{"formula": "Sr4MgSc2Sn2Sb2O17", "sg": "No. 14", "xc": "ML-HSE06", "ε_∞": 3.67}
{"formula": "ScSeCl", "sg": "No. 59", "xc": "ML-r2SCAN", "high-frequency dielectric constant ε_∞ (r2SCAN)": 5.54}